formula & symmetry & case & method & remark & result \\
\hline
MgNb on amorphous SiO2 & - & - & ML-r2SCAN meta-GGA & a learned potential made the glass & ideal work of separation with unrelaxed surfaces 1.23 J/m² \\
trigonal CaZn5O6 & P31m & - & ML-HSE06 hybrid DFT & - & estimated VBM–CBM gap 2.75 eV \\
orthorhombic BaRa3Al2Bi2S10 & Pnma & - & ML-r2SCAN+rVV10 & - & hole effective mass 2.82 m_0 \\
RbHoSe2(0001) [R-3m] grown on Ga2O3(01-12) [R-3c] & - & - & ML-r2SCAN+rVV10 with HSE06 band edges & 4f levels left out & valence band offset E_v(RbHoSe2) − E_v(Ga2O3) 4.27 eV \\
MoC(10-11) [P-6m2]/PrHg(110) [Pm-3m] junction, lattice match 2 & - & - & ML-r2SCAN+rVV10 & this method failed a lab check & ideal work of separation 2.68 J/m² \\
trigonal Ca3UC3 & P-31m & - & ML-HSE06 hybrid DFT & - & estimated VBM–CBM gap 0.04 eV \\
HfN(100)/1L-SnS & - & - & ML-r2SCAN+rVV10 with HSE06 band edges & this method failed a lab check & barrier height Φ_Bn 0.52 eV \\
PdKF6 & P-1 & - & ML-r2SCAN+rVV10 & without LO-TO splitting & ω_max(Γ) 653 1/cm \\
rhombohedral NdGa3(AlO3)4 & R32 & - & ML-r2SCAN meta-GGA & - & hole effective mass 5.1 m_0 \\
rhombohedral NdCuO2 & R-3m & - & ML-r2SCAN, over all directions & - & electron effective mass m* 0.70 m_0 \\
monoclinic Rb3SmP2Se8 & P2_1 & - & ML-HSE06 hybrid DFT & - & electronic contribution to the dielectric constant 4.57 \\
VIr in contact with InGaP2(110) & - & - & ML-r2SCAN meta-GGA & - & interfacial energy 0.85 J/m² \\
Ca16HfZr15O48 & P-1 & - & ML-HSE06 hybrid DFT & - & estimated VBM–CBM gap 5.57 eV \\
tetragonal CuTiO3 & P4/m & (120) surface plane & ML-r2SCAN+U+rVV10 & - & E_surf 1.05 J/m² \\
FrK2Ag3P2 & R-3m & - & ML-r2SCAN meta-GGA & - & E_f -0.41 eV per atom \\
ThP(100) [Fm-3m]/SrZrO3(010) [Pnma] stack, lattice match 2 & - & - & ML-r2SCAN+rVV10 with HSE06 band edges & this method failed a lab check & barrier height Φ_Bn 0.65 eV \\
Ba3SnPd2O9 & P-1 & - & ML-r2SCAN+U & - & hole effective mass 5.4 m_0 \\
monoclinic ZrGe3O8 & Pc & - & ML-HSE06 hybrid DFT & without LO-TO splitting & ω_max(Γ) 879 1/cm \\
Pm-3m LiTl(100) on P-3m1 SrZn2P2(10-11) & - & - & ML-r2SCAN+rVV10 & this method failed a lab check & ideal work of separation 0.79 J/m² \\
Sc16Ag3Pd13Pt15 & Pm-3n & - & ML-r2SCAN meta-GGA & - & electron-phonon resistivity at 300 K 19.6 uOhm cm \\
orthorhombic AgBi2O2(AsO4) & Pna2_1 & (310) surface plane & ML-r2SCAN+rVV10 & - & E_surf 0.70 J/m² \\
monoclinic YMg14Nb & Pm & - & ML-r2SCAN meta-GGA & - & Drude plasma frequency 3.30 eV \\
hexagonal BiRhO3 & P6_3/mmc & - & ML-r2SCAN meta-GGA & - & optical dielectric constant calculated with r2SCAN 9.7 \\
MgCN2(01-12) [R-3m] grown on In2O3(110) [Ia-3] & - & - & ML-r2SCAN+rVV10 with HSE06 band edges & - & valence band offset E_v(MgCN2) − E_v(In2O3) 1.12 eV \\